# Surrogate-model predictions for known or invented materials

## TiN(001)–Al2SiO5(001) interface
ML-r²SCAN+rVV10 with HSE06 band edges results
electron barrier: 2.51 eV

## As1 In3 Se2 (#77)
ML-r²SCAN+rVV10 results
bulk modulus: 55 GPa

## C2/c Li3TaO4(010) on C2221 BaNb2O6(021)
ML-r²SCAN+rVV10 results
remark: this method failed a lab check
work of separation: 1.02 J/m²

## Ga4 P1 Sb3 (#121)
ML-HSE06 results
predicted band gap: 1.11 eV